Estimates, from a fitted model

ML-estimated C_33 (Zr0.035Ga0.558Mg0.035Al0.372N [No. 186]): 405 GPa